# A fitted model's guesses for materials that may not exist

Calculations on a selenium-site vacancy (V_Se) in InSe₆Tb₃ [No. 58] with ML-DD-RSH-CAM (remark: further charges may be stable; 4f levels left out) yield a transition level above valence band (+1/0) of 1.21 eV.
With ML-r²SCAN with HSE06 band edges, we obtain for nitrogen at the oxygen position (N_O) in magnesium selenate (MgSeO₄) [No. 63] (remark: further charges may be stable) a transition level above valence band (+1/0) of 1.73 eV.